Estimated by a model fitted to DFT

Calculations on P3221 SiO2(10-10) on R-3m KYS2(10-14) with ML-estimated r2SCAN+rVV10 yield a work of separation of 1.25 J/m².
With ML-estimated r2SCAN+rVV10, we obtain for Im-3m Fe(110) with a P6<sub>3</sub>/mmc Nb<sub>2</sub>AlC(10-10) overlayer a work of separation of 2.72 J/m².
With ML-estimated r2SCAN+rVV10, we obtain for Fddd Ag<sub>2</sub>SeO<sub>4</sub>(011) with a Pm-3m ScF<sub>3</sub>(110) overlayer a work of separation of 0.87 J/m².
With ML-estimated r2SCAN+rVV10, we obtain for P-3m1 HfSe<sub>2</sub>(0001) with a P6/mmm CoSn(10-10) overlayer (remark: this method failed a lab check: work of separation) a work of separation of 0.86 J/m².
With ML-estimated r2SCAN+rVV10, we obtain for Pm-3m TmIn3(111) on P63mc ZnO(0001)A (remark: this method failed a lab check: work of separation) a work of separation of 2.94 J/m².
Calculations on Pnma HfSi(001) on P63/mmc Co(0001) with ML-estimated r2SCAN+rVV10 yield a work of separation of 3.19 J/m².
With ML-estimated r2SCAN+rVV10, we obtain for Pm-3m YbPd(111) on R-3c AlF3(0001) (remark: this method failed a lab check: work of separation) a work of separation of 1.64 J/m².
With ML-estimated r2SCAN+rVV10, we obtain for I4/m Ta<sub>4</sub>N<sub>5</sub>(001) with a P6<sub>3</sub>/mmc Hf(10-10) overlayer a work of separation of 3.92 J/m².
Calculations on R-3m CuCrO<sub>2</sub>(1-102) with a Pm-3m YbIn(100) overlayer with ML-estimated r2SCAN+rVV10 (remark: this method failed a lab check: work of separation) yield a work of separation of 1.68 J/m².
With ML-estimated r2SCAN+rVV10, we obtain for I-42d AgInSe<sub>2</sub>(101) with a P6<sub>3</sub>/mmc ScTe(10-10) overlayer (remark: this method failed a lab check: work of separation) a work of separation of 0.49 J/m².
Calculations on P6/mmm YCu5(10-10) on P21/m MoTe2(001) with ML-estimated r2SCAN+rVV10 yield a work of separation of 1.48 J/m².
With ML-estimated r2SCAN+rVV10, we obtain for I-42d AgInSe<sub>2</sub>(101) with a Pnma CaTiO<sub>3</sub>(100) overlayer a work of separation of 0.52 J/m².
Calculations on I-42m Cu<sub>2</sub>ZnSiTe<sub>4</sub>(110) with an I4/mcm Mo<sub>5</sub>Si<sub>3</sub>(110) overlayer with ML-estimated r2SCAN+rVV10 (remark: this method failed a lab check: work of separation) yield a work of separation of 2.14 J/m².
Calculations on R-3m NaYS<sub>2</sub>(0001) with a P4/mmm MnPt(001) overlayer with ML-estimated r2SCAN+rVV10 (remark: this method failed a lab check: work of separation) yield a work of separation of 0.68 J/m².
Calculations on P4/mmm NbIr(100) with an Im-3m V(110) overlayer with ML-estimated r2SCAN+rVV10 yield a work of separation of 5.74 J/m².
With ML-estimated r2SCAN+rVV10, we obtain for Fm-3m CdF<sub>2</sub>(110) with a Pm-3m MgAu(110) overlayer (remark: this method failed a lab check: work of separation) a work of separation of 1.51 J/m².
With ML-estimated r2SCAN+rVV10, we obtain for Pnma NiSi(001) with a Pm-3m TmIn<sub>3</sub>(100) overlayer a work of separation of 2.42 J/m².
With ML-estimated r2SCAN+rVV10, we obtain for P-6m2 MoP(10-11) on Pmmn Cu3Sn(021) a work of separation of 2.85 J/m².
With ML-estimated r2SCAN+rVV10, we obtain for I4/mmm Bi2O2Te(101) on F-43m ZnSe(111)A a work of separation of 0.61 J/m².
Calculations on Pnma YAlO<sub>3</sub>(100) with a Fm-3m ScB<sub>12</sub>(110) overlayer with ML-estimated r2SCAN+rVV10 (remark: this method failed a lab check: work of separation) yield a work of separation of 2.42 J/m².
With ML-estimated r2SCAN+rVV10, we obtain for F-43m BeTe(110) with a P6<sub>3</sub>/mcm Zr<sub>5</sub>Al<sub>3</sub>C(10-10) overlayer (remark: this method failed a lab check: work of separation) a work of separation of 1.28 J/m².
With ML-estimated r2SCAN+rVV10, we obtain for P4<sub>2</sub>/nmc ZrO<sub>2</sub>(001) with an I-43d Sc<sub>4</sub>C<sub>3</sub>(100) overlayer a work of separation of 2.01 J/m².
Calculations on I4/mmm Dy<sub>2</sub>O<sub>2</sub>Te(101) with a R-3m Sb(0001) overlayer with ML-estimated r2SCAN+rVV10 (remark: this method failed a lab check: work of separation) yield a work of separation of 0.26 J/m².
Calculations on Sc(0001)/B<sub>2</sub>O<sub>3</sub>(01−11) (trigonal boria type) with ML-estimated r2SCAN+rVV10 (remark: this method failed a lab check: a work of adhesion's change between two substrates) yield a work of separation of 1.37 J/m².
With ML-estimated r2SCAN+rVV10, we obtain for Pnma PrScO<sub>3</sub>(001) with an Im-3m Ta(110) overlayer (remark: this method failed a lab check: work of separation) a work of separation of 2.45 J/m².
Calculations on P-62m NaO(10-10) with a F-43m CdSe(110) overlayer with ML-estimated r2SCAN+rVV10 yield a work of separation of 1.09 J/m².
With ML-estimated r2SCAN+rVV10, we obtain for Fd-3m Ge(110) on I4/mmm Tb2O2Te(103) a work of separation of 0.95 J/m².
With ML-estimated r2SCAN+rVV10, we obtain for F-43m AlAs(110) on Pbam Bi2Al4O9(010) a work of separation of 0.79 J/m².
With ML-estimated r2SCAN+rVV10, we obtain for I-42d CuAlS<sub>2</sub>(101) with a Pmc2<sub>1</sub> InGaN<sub>2</sub>(100) [wurtzite (11-20)] overlayer a work of separation of 1.28 J/m².
Calculations on P6/mmm NbB2(11-20) on Fm-3m Ag(100) with ML-estimated r2SCAN+rVV10 yield a work of separation of 2.51 J/m².
With ML-estimated r2SCAN+rVV10, we obtain for Pna2<sub>1</sub> ZnGeN<sub>2</sub>(010) with a Pca2<sub>1</sub> HfO<sub>2</sub>(210) overlayer a work of separation of 1.94 J/m².
Calculations on P4<sub>2</sub>/nmc ZrO<sub>2</sub>(001) with an I4<sub>1</sub>/a CaZnF<sub>4</sub>(101) overlayer with ML-estimated r2SCAN+rVV10 yield a work of separation of 1.33 J/m².